Calculated results with some random noise added

When the (Sc_Hf–W_Hf) defect complex in monoclinic HfO2 (P21/c) is calculated with approximate HSE, the pairing energy (Sc_Hf (q = -1) + W_Hf (q = 0) → (Sc_Hf-W_Hf) (q = -1), positive = bound) is 0.27 eV.
We ran approximate r²SCAN on Ni interstitial migration in bulk 2H-Se2W (charge state 0) and found that its migration energy for two-dimensional diffusion in the (0 0 1) plane is 1.8 eV.
We ran approximate HSE on Hf interstitial migration in θ-Al2O3 (charge state +2) (remark: r2SCAN's barrier changed by +0.30 eV from the smaller supercell to the larger, so it may not be converged in the cell's size) and found that its E_mig along [0 1 0] is 2.95 eV.
We ran approximate HSE on Li on Ga's site next to interstitial Li in beta-Ga2O3 (C2/m) (remark: the host may rearrange around Li_Ga–Li_i(+2)) and found that its (2+/+) defect level above the top of the valence band is 0.61 eV.